- monoclinic As1 Nb1 S5 (C2), (100) surface plane: ML-r²SCAN+rVV10 γ_surf 0.15 J/m2
- monoclinic Bi3 Nd1 Te6 (P2_1/m), (100) surface plane: ML-r²SCAN+rVV10 γ_surf 0.34 J/m2
- InMn2Al2 (I4/mmm), (101) surface: ML-DFT-r2SCAN γ_surf 1.27 J/m2
- hollandite-type manganese dioxide, (231) surface plane: ML-r²SCAN+U γ_surf 1.11 J/m2